Ti2Mn3P2S9O6 (Cmcm) (at a temperature of 300 K) was studied in ML-r2SCAN, where its isotopically pure κph equals 2.87 W m-1 K-1.
Within ML-r2SCAN+rVV10, Sr2SnO4 (strontium orthostannate) (P3m1) (temperature: 300) is found to have a directionally averaged lattice thermal conductivity κl at 300 K for a monoisotopic composition (Peierls–Boltzmann equation, r2SCAN) of 2.99 W m-1 K-1.
Na5Al(TaO4)2F2 (P-3) (at a temperature of 300 K) was studied in ML-r2SCAN, where its isotopically pure κph equals 2.29 W m-1 K-1.
AgInGeTe4 (I-4) (at a temperature of 300 K) was studied in ML-r2SCAN+rVV10, where its isotopically pure κph equals 2.06 W m-1 K-1.
Ce3HfSe4O4 (P21/c) was studied in ML-r2SCAN, where its directionally averaged lattice thermal conductivity κl at 300 K for a monoisotopic composition (Peierls–Boltzmann equation, r2SCAN) equals 3.00 W m-1 K-1.
Within ML-r2SCAN+rVV10, Ca2Mn3O8 (P-31m) is found to have a directionally averaged lattice thermal conductivity κl at 300 K for a monoisotopic composition (Peierls–Boltzmann equation, r2SCAN) of 17.7 W m-1 K-1.
Within ML-r2SCAN, Sr3ScInSb4 (P212121) (at a temperature of 300 K) is found to have an isotopically pure κph of 1.06 W m-1 K-1.
Within ML-r2SCAN+rVV10, Ge2TeS4 (I4/m) is found to have a directionally averaged lattice thermal conductivity κl at 300 K for a monoisotopic composition (Peierls–Boltzmann equation, r2SCAN) of 3.8 W m-1 K-1.
Within ML-r2SCAN, Th2O(PO4)2 (Cmce) (temperature: 300) is found to have a directionally averaged lattice thermal conductivity κl at 300 K for a monoisotopic composition (Peierls–Boltzmann equation, r2SCAN) of 2.62 W m-1 K-1.
Sc8O5(YO4)(YO3)3 (Cm) was studied in ML-r2SCAN, where its directionally averaged lattice thermal conductivity κl at 300 K for a monoisotopic composition (Peierls–Boltzmann equation, r2SCAN) equals 3.9 W m-1 K-1.
NbS(AsS4) (P4/n) (at 300 K) was studied in ML-r2SCAN, where its isotopically pure κph equals 3.8 W m-1 K-1.
Y2HgO4 (C2/m) was studied in ML-r2SCAN, where its directionally averaged lattice thermal conductivity κl at 300 K for a monoisotopic composition (Peierls–Boltzmann equation, r2SCAN) equals 5.6 W m-1 K-1.
Cu2CdSiS4 (Pmn21) (temperature: 300) was studied in ML-r2SCAN, where its directionally averaged lattice thermal conductivity κl at 300 K for a monoisotopic composition (Peierls–Boltzmann equation, r2SCAN) equals 3.9 W m-1 K-1.
Within ML-r2SCAN+rVV10, Si2B2O7 (P21/c) is found to have a directionally averaged lattice thermal conductivity κl at 300 K for a monoisotopic composition (Peierls–Boltzmann equation, r2SCAN) of 22.9 W m-1 K-1.
Within ML-r2SCAN, BaAuCrTe3 (Pnma) (temperature: 300) is found to have a directionally averaged lattice thermal conductivity κl at 300 K for a monoisotopic composition (Peierls–Boltzmann equation, r2SCAN) of 0.79 W m-1 K-1.
K2SbF5 (P21/c) (at 300 K) was studied in ML-r2SCAN, where its isotopically pure κph equals 0.74 W m-1 K-1.
TiPdSn (Cm) (at a temperature of 300 K) was studied in ML-r2SCAN, where its isotopically pure κph equals 10.5 W m-1 K-1.
Within ML-r2SCAN, MgSe (Fm-3m) is found to have a directionally averaged lattice thermal conductivity κl at 300 K for a monoisotopic composition (Peierls–Boltzmann equation, r2SCAN) of 10.4 W m-1 K-1.
Cs2TlVOF5 (I4mm) (at a temperature of 300 K) was studied in ML-r2SCAN+U, where its isotopically pure κph equals 0.93 W m-1 K-1.
Li2HgHfTe4 (I-42m) was studied in ML-r2SCAN, where its directionally averaged lattice thermal conductivity κl at 300 K for a monoisotopic composition (Peierls–Boltzmann equation, r2SCAN) equals 0.98 W m-1 K-1.
Within ML-r2SCAN, Ca3Gd2O6 (Pbam) is found to have a directionally averaged lattice thermal conductivity κl at 300 K for a monoisotopic composition (Peierls–Boltzmann equation, r2SCAN) of 3.6 W m-1 K-1.
Within ML-r2SCAN+U, Fe2GeSnO6 (R3) (at a temperature of 300 K) is found to have an isotopically pure κph of 9.6 W m-1 K-1.
SrYGaS4 (P21/m) (temperature: 300) was studied in ML-r2SCAN, where its directionally averaged lattice thermal conductivity κl at 300 K for a monoisotopic composition (Peierls–Boltzmann equation, r2SCAN) equals 1.47 W m-1 K-1.
NaScSiO4 (Pnma) was studied in ML-r2SCAN, where its directionally averaged lattice thermal conductivity κl at 300 K for a monoisotopic composition (Peierls–Boltzmann equation, r2SCAN) equals 6.2 W m-1 K-1.